Approximate values from a learned model for possibly hypothetical materials:

non-crystalline 57WO3-43TiO2 (mol%) | ML-r²SCAN+rVV10 (remark: a learned potential made the glass) | E_form: -2.61 eV/atom
non-crystalline Ge37As23Te28Se12 | ML-r²SCAN+rVV10 (remark: a learned potential made the glass) | E_form: 0.04 eV/atom